Learned estimates of DFT results for materials that may not exist (not first-principles results)

1. Sc$_{3}$B$_{2}$ (space group P4/mbm, tetragonal): ML-PBEsol formation energy -0.37 eV per atom
2. NaTa(SbO4)2 (space group C2/m): ML-r²SCAN formation energy -2.02 eV per atom
3. breathing pyrochlore LiGaCr$_{4}$S$_{8}$: ML-HSE06 formation energy -1.11 eV per atom
4. Li$_{5}$MgPb$_{3}$ (space group I4/mmm, tetragonal): ML-r²SCAN formation energy -0.32 eV per atom